{"formula": "Pca21 ZrO2(110) on P4/ncc Sr3SiO5(110)", "xc": "ML-r2SCAN+rVV10 with HSE06 band edges", "valence band offset ΔEv (positive if lower in Sr₃SiO₅) [eV]": -1.1}
{"formula": "BaMoO₄(001) with a CaMg₂Bi₂(0001) overlayer", "xc": "ML-r2SCAN+rVV10 with HSE06 band edges", "valence band offset ΔEv (positive if lower in BaMoO₄) [eV]": 5.4}